Surrogate-model predictions

{"formula": "bixbyite indium oxide", "case": "substitutional lithium on the indium site adjacent to substitutional beryllium on the indium site", "xc": "ML-HSE06 hybrid DFT", "remark": "shallow levels aren't counted", "(2-/3-) thermodynamic transition level above the valence band edge [eV]": 2.18}
{"formula": "h-boron nitride", "sg": "P63/mmc", "case": "substitutional tungsten on the boron site adjacent to a nitrogen antisite on the boron site", "xc": "ML-HSE06 hybrid DFT", "remark": "shallow levels aren't counted", "(-/2-) thermodynamic transition level above the valence band edge [eV]": 5.41}
{"formula": "α-Al2O3", "sg": "R-3c", "case": "C on O's site next to interstitial Li", "xc": "estimated HSE06 hybrid DFT", "remark": "shallow levels aren't counted", "(7+/5+) thermodynamic transition level above the valence band edge [eV]": 0.66}